Surrogate-model predictions

According to ML-estimated r2SCAN+rVV10, rhombohedral RbSmO2 (10-14) deposited on cubic LiBr (110) has a work of separation of 0.59 J m⁻².

According to ML-estimated r2SCAN+rVV10, hexagonal MnAs (10-11) deposited on rhombohedral SbI3 (0001) (remark: this method failed a lab check: work of separation) has a work of separation of 0.59 J m⁻².

At the ML-estimated r2SCAN+rVV10 level, Pnma PtSi(101) on P4/mmm MnAl(001) shows a work of separation of 3.4 J m⁻².

At the ML-estimated r2SCAN+rVV10 level, Fm-3m K2S(111) on R-3c InF3(01-12) shows a work of separation of 0.44 J m⁻².

At the ML-estimated r2SCAN+rVV10 level, Fm-3m ScB12(110) on P-3m1 Ta2C(0001) shows a work of separation of 5.15 J m⁻².

At the ML-estimated r2SCAN+rVV10 level, CoAl (110) deposited on RuSi (110) (caesium chloride structure) (remark: this method has passed no lab check, and failed one on pairs that react) shows a work of separation of 4.22 J m⁻².

At the ML-estimated r2SCAN+rVV10 level, cubic ScPt3 (100) deposited on orthorhombic KCuO2 (010) (remark: this method failed a lab check: work of separation) shows a work of separation of 0.49 J m⁻².

At the ML-estimated r2SCAN+rVV10 level, Au(001) on AlN(11−20) (wurtzite structure) (remark: this method failed its lab check) shows a work of separation of 1.49 J m⁻².

According to ML-estimated r2SCAN+rVV10, cubic CoAl (100) deposited on cubic BN (100) (remark: this method failed a lab check: work of separation) has a work of separation of 4.15 J m⁻².

At the ML-estimated r2SCAN+rVV10 level, I4/mmm TiGa3(001) on Pm-3m Ba3SnO(110) shows a work of separation of 1.06 J m⁻².

At the ML-estimated r2SCAN+rVV10 level, P42/mnm IrO2(100) on P63/mmc WS2(0001) (remark: this method failed a lab check: work of separation) shows a work of separation of 0.35 J m⁻².

According to ML-estimated r2SCAN+rVV10, tetragonal CaO2 (001) deposited on cubic NdN (100) has a work of separation of 2.26 J m⁻².

At the ML-estimated r2SCAN+rVV10 level, tetragonal ZrSiS (001) deposited on cubic Cs (100) shows a work of separation of 0.78 J m⁻².

According to ML-estimated r2SCAN+rVV10, Pm-3m ZrIr3(100) on Im-3 IrAs3(100) (remark: this method failed a lab check: work of separation) has a work of separation of 3.44 J m⁻².

According to ML-estimated r2SCAN+rVV10, tetragonal TiH2 (101) deposited on tetragonal ZnCN2 (110) (remark: this method failed a lab check: work of separation) has a work of separation of 0.77 J m⁻².

According to ML-estimated r2SCAN+rVV10, cubic Nb3Au (100) deposited on rhombohedral NaN3 (01-12) (remark: this method failed a lab check: work of separation) has a work of separation of 1.16 J m⁻².

At the ML-estimated r2SCAN+rVV10 level, trigonal TiSe2 (0001) deposited on rhombohedral Bi4Se3 (0001) shows a work of separation of 0.38 J m⁻².

At the ML-estimated r2SCAN+rVV10 level, cubic ScS (100) deposited on cubic HfC (100) shows a work of separation of 1.05 J m⁻².

According to ML-estimated r2SCAN+rVV10, Fm-3m KCl(110) on R-3c GaBO3(10-11) has a work of separation of 0.44 J m⁻².

At the ML-estimated r2SCAN+rVV10 level, cubic Nb3Au (100) deposited on orthorhombic Ru4Si3 (001) shows a work of separation of 4.58 J m⁻².

At the ML-estimated r2SCAN+rVV10 level, hexagonal NiSb (0001) deposited on cubic Ge (111) (remark: this method failed a lab check: work of separation) shows a work of separation of 2.97 J m⁻².

According to ML-estimated r2SCAN+rVV10, hexagonal C (0001) deposited on cubic Ti3AlC (100) has a work of separation of 0.86 J m⁻².

At the ML-estimated r2SCAN+rVV10 level, orthorhombic FeAl6 (111) deposited on monoclinic TiO (001) shows a work of separation of 2.18 J m⁻².

At the ML-estimated r2SCAN+rVV10 level, rhombohedral Mo3Te4 (10-11) deposited on cubic HoHg (110) shows a work of separation of 1.72 J m⁻².